ML estimates for real and hypothetical materials:

Cu3H2F4 (space group C2), (100) surface; ML-r2SCAN+rVV10; surface energy 0.35 J m-2
Al4Au8Y (space group I4/mmm, tetragonal), (105) face; ML-r2SCAN; surface energy 1.03 J m-2
Sr2KSi4O10F (space group P-1, triclinic), (010) face; ML-r2SCAN; surface energy 0.69 J m-2
ZnAlBe4P10 (space group Cmcm, orthorhombic), (130) face; ML-r2SCAN+rVV10; surface energy 0.90 J m-2
Ni2TlAs2 (space group C2/m), (40-1) surface; ML-r2SCAN+rVV10; surface energy 0.68 J m-2
Fe3B (space group Pnma, orthorhombic), (100) face; ML-r2SCAN; surface energy 2.80 J m-2
CuPtFe (space group Imm2, orthorhombic), (132) face; ML-PBEsol; surface energy 1.99 J m-2
HfLaO2N oxynitride perovskite, (001) face; ML-r2SCAN+U; surface energy 1.38 J m-2